According to ML-DFT (PBEsol), the cesium nickel hydride Cs2NiH4 [I4/mmm] has a formation energy of -0.20 eV per atom.
According to ML-r²SCAN+rVV10, the potassium uranium neptunium sulfide K3UNp3S8 [R-3m] has a formation energy of -1.91 eV per atom.
According to ML-HSE06+SOC, GaAs/Al0.1875Ga0.8125As0.125P0.875 on Al0.375Ga0.625As(001) (remark: this method failed a lab check) has a hole barrier from the first layer into the second of 0.35 eV.
According to ML-r²SCAN+rVV10 with HSE06 band edges, the Te_As defect in As2Se3 [C2/m] (remark: further charges may be stable) has a transition level above valence band (+1/0) of 0.80 eV.